{"formula": "Ti4AlN2", "sg": "Cmcm", "xc": "ML-r2SCAN", "ρ(300 K) [micro-ohm cm]": 34}
{"formula": "In15Ti60Si2Ge3", "sg": "Immm", "xc": "ML-PBEsol", "ρ(300 K) [micro-ohm cm]": 199}
{"formula": "CoY2", "sg": "Pnma", "xc": "ML-r2SCAN", "ρ(300 K) [micro-ohm cm]": 116}
{"formula": "Hf2VSi3", "sg": "Fdd2", "xc": "ML-r2SCAN", "ρ(300 K) [micro-ohm cm]": 57}
{"formula": "Fe2MnSe4", "sg": "C2/m", "xc": "ML-r2SCAN", "ρ(300 K) [micro-ohm cm]": 127}
{"formula": "CuHfC", "sg": "Pnma", "xc": "ML-r2SCAN", "ρ(300 K) [micro-ohm cm]": 24}
{"formula": "Nb3Ru", "sg": "Fm-3m", "xc": "ML-PBEsol", "ρ(300 K) [micro-ohm cm]": 10}
{"formula": "GaPdHf", "sg": "P-62c", "xc": "ML-r2SCAN", "ρ(300 K) [micro-ohm cm]": 189}
{"formula": "HgPdPr4", "sg": "F-43m", "xc": "ML-r2SCAN", "ρ(300 K) [micro-ohm cm]": 244}
{"formula": "Hg2Ce", "sg": "I4_1/amd", "xc": "ML-PBEsol", "ρ(300 K) [micro-ohm cm]": 80}
{"formula": "Bi3Ni4NbMg13", "sg": "Ibam", "xc": "ML-r2SCAN", "ρ(300 K) [micro-ohm cm]": 60}
{"formula": "Mn3V2H", "sg": "I-4m2", "xc": "ML-r2SCAN", "ρ(300 K) [micro-ohm cm]": 23}
{"formula": "Nb5Si3B", "sg": "P6_3/mcm", "xc": "ML-r2SCAN", "ρ(300 K) [micro-ohm cm]": 38}
{"formula": "Zn2Zr2N", "sg": "P-3m1", "xc": "ML-r2SCAN", "ρ(300 K) [micro-ohm cm]": 34}
{"formula": "MnTiTe3", "sg": "R-3", "xc": "ML-r2SCAN", "ρ(300 K) [micro-ohm cm]": 132}
{"formula": "PtIrSi2", "sg": "Pmn2_1", "xc": "ML-r2SCAN", "ρ(300 K) [micro-ohm cm]": 29}
{"formula": "Ru2TcTi3", "sg": "Cmmm", "xc": "ML-r2SCAN", "ρ(300 K) [micro-ohm cm]": 6}
{"formula": "Ni6MgAs3P", "sg": "C2/m", "xc": "ML-r2SCAN", "ρ(300 K) [micro-ohm cm]": 49}
{"formula": "Au3Fe14Hf4", "sg": "R-3m", "xc": "ML-PBEsol", "ρ(300 K) [micro-ohm cm]": 49}
{"formula": "OsEu2H5", "sg": "I4mm", "xc": "ML-r2SCAN", "ρ(300 K) [micro-ohm cm]": 47}
{"formula": "Y2MgF", "sg": "R-3m", "xc": "ML-r2SCAN", "ρ(300 K) [micro-ohm cm]": 68}
{"formula": "Li4Cr2Fe6N7", "sg": "Cm", "xc": "ML-PBEsol", "ρ(300 K) [micro-ohm cm]": 108}
{"formula": "Pd7Sn2Mg6Sr", "sg": "Amm2", "xc": "ML-PBEsol with spin–orbit coupling", "ρ(300 K) [micro-ohm cm]": 21}
{"formula": "Al2Mg4Y3Sr3Te8", "sg": "Immm", "xc": "ML-r2SCAN", "ρ(300 K) [micro-ohm cm]": 73}
{"formula": "InO", "sg": "Fm-3m", "xc": "ML-PBEsol", "ρ(300 K) [micro-ohm cm]": 16}
{"formula": "LaAgY2", "sg": "Fm-3m", "xc": "ML-r2SCAN", "ρ(300 K) [micro-ohm cm]": 81}
{"formula": "InNb3N", "sg": "Cmcm", "xc": "ML-r2SCAN", "ρ(300 K) [micro-ohm cm]": 55}
{"formula": "Ca2Ge7Pt6Rh6", "sg": "Cmce", "xc": "ML-PBEsol with spin–orbit coupling", "ρ(300 K) [micro-ohm cm]": 57}
{"formula": "EuMgPd", "sg": "Pnma", "xc": "ML-r2SCAN", "ρ(300 K) [micro-ohm cm]": 18}
{"formula": "Dy3P2Se", "sg": "P-3m1", "xc": "ML-r2SCAN", "ρ(300 K) [micro-ohm cm]": 16}
{"formula": "Au2La3", "sg": "P4_2/mnm", "xc": "ML-r2SCAN", "ρ(300 K) [micro-ohm cm]": 202}
{"formula": "Cd2Ag4Mg", "sg": "I4/mmm", "xc": "ML-r2SCAN", "ρ(300 K) [micro-ohm cm]": 6}